Machine-learning estimates for real and hypothetical materials.

[ML-r²SCAN+rVV10] ordered Mg0.2Zn0.8O in #74, (0 1 1)-oriented surface, from the bulk band edges: IP = 5.23 eV
[ML-r2SCAN] Cs2TcO3F3 in #160, (01-18)-oriented surface, from the bulk band edges: IP = 6.91 eV
[ML-r2SCAN] HgSc2S4 in #227, (1 1 1)-oriented surface, from the bulk band edges: IP = 4.99 eV
[ML-HSE06] PbBiVO5 in C2/m, (110) surface, from the bulk band edges: IP = 5.89 eV
[ML-HSE06] CoAl7O12 in R-3, (0001) surface, from the bulk band edges: IP = 7.54 eV
[ML-r2SCAN] ZnZrN2 in I-42d, (110) surface, from the bulk band edges: IP = 4.38 eV
[ML-HSE06] Ba2AlSbS5 in #62, (0 1 0)-oriented surface, from the bulk band edges: IP = 4.24 eV
[ML-r2SCAN] Zr3N4 (zirconium(IV) nitride) in #12, (2 0 1)-oriented surface, from the bulk band edges: IP = 5.34 eV
[ML-r²SCAN+U] GdV3O6 in #62, (0 1 3)-oriented surface, from the bulk band edges: IP = 4.49 eV
[ML-HSE06] NaCa2ThInO6 in P-1, (001) surface, from the bulk band edges: IP = 5.48 eV
[ML-HSE06] TiGa3Ge2N3O6 in #162, (10-10)-oriented surface, from the bulk band edges: IP = 7.24 eV
[ML-HSE06] LaSmTa2O8 in #3, (0 1 1)-oriented surface, from the bulk band edges (remark: 4f levels left out): IP = 7.04 eV
[ML-HSE06] TiGeF6 in #2, (1 -1 0)-oriented surface, from the bulk band edges: IP = 8.81 eV
[ML-HSE06] InN in P63mc, (21-30) surface, from the bulk band edges: IP = 5.68 eV
[ML-r²SCAN+U] LaCoFe3O7 in #67, (2 2 1)-oriented surface, from the bulk band edges: IP = 5.42 eV
[ML-HSE06] NaSnBrF2 in #11, (1 1 0)-oriented surface, from the bulk band edges: IP = 6.35 eV
[ML-HSE06] Cs3Rb3Y4Cl18 in P4, (211) surface, from the bulk band edges: IP = 8.08 eV
[ML-HSE06] CsVOF4 (cesium oxotetrafluorovanadate(V)) in #14, (1 0 0)-oriented surface, from the bulk band edges: IP = 8.98 eV
[ML-HSE06] Ba8AgP5 in P2221, (110) surface, from the bulk band edges: IP = 2.90 eV
[ML-r²SCAN+rVV10] MgBi2 in I4122, (110) surface, from the bulk band edges: IP = 4.62 eV
[ML-HSE06] AlCrSnO6 in #102, (1 1 0)-oriented surface, from the bulk band edges: IP = 7.72 eV
[ML-HSE06] Ca2Y2O5 in #147, (0001)-oriented surface, from the bulk band edges: IP = 6.01 eV
[ML-r²SCAN+rVV10] Li2SiTeO2 in #36, (1 1 0)-oriented surface, from the bulk band edges: IP = 5.52 eV
[ML-HSE06] SrBeAs2O7 in #2, (3 2 0)-oriented surface, from the bulk band edges: IP = 8.97 eV